SrLa2ZnO5 [I4/mcm]
functional: ML-r²SCAN
electronic permittivity by r2SCAN: 4.37